| Crystal | Theory | Interface energy [J m-2] |
|---|---|---|
| Zr₃Cu₄Si₂/silicon(110) Schottky contact | ML-r2SCAN | 0.63 |
| scandium monogermanide/aluminum phosphide (001) Schottky contact | ML-r2SCAN | 0.00 |